Surrogate-model predictions

ZB gallium arsenide, (Fe_Ga + Si_As) complex; surrogate HSE06; complex binding energy for neutral defects (positive means attraction): 0.28 eV
4H-silicon carbide (P6_3mc, No. 186), (Al_Si + F_Si) complex; surrogate HSE06; complex binding energy for Al_Si^{-} + F_Si^{0} ⇌ (Al_Si–F_Si)^{-} (positive means attraction): 0.57 eV
molybdenite (molybdenum disulfide) (P6_3/mmc, No. 194), (P_Mo + Fe_i) complex; ML-HSE06; complex binding energy for neutral defects (positive means attraction): 1.86 eV
monoclinic HfO2 (P21/c), Ba on Hf's site next to a vacancy of Hf; ML-predicted HSE06; complex binding energy for neutral defects (positive means attraction): 2.66 eV
wurtzite beryllium oxide, (C_Be + Hf_Be) complex; surrogate HSE06; complex binding energy for neutral defects (positive means attraction): 3.22 eV
β-gallium oxide, (Te_O + Y_Ga) complex; ML-estimated HSE06; complex binding energy for neutral defects (positive means attraction): -0.08 eV
disilicon dinitride oxide (Cmc2_1, No. 36), (Hf_Si + S_O) complex; ML-HSE06; complex binding energy for Hf_Si^{2-} + S_O^{0} ⇌ (Hf_Si–S_O)^{2-} (positive means attraction): 1.05 eV
cubic diamond (carbon), (Lu_C + S_C) complex; ML-estimated HSE06; complex binding energy for neutral defects (positive means attraction): 3.62 eV